| Compound | Space group | Case | Method | Remark | Result |
|---|---|---|---|---|---|
| AgSbO3/NaSbO3, coherently strained to (001)-oriented SrSnO3 | - | - | an ML model of a dielectric-dependent hybrid + spin-orbit coupling | this method failed a lab check | barrier height for holes going from AgSbO3 to NaSbO3 1.15 eV |
| (10-2) monoclinic MgGe2B12 surface | C2/m | from the bulk band edges | ML-DFT-r2SCAN | - | ionisation energy 5.45 eV |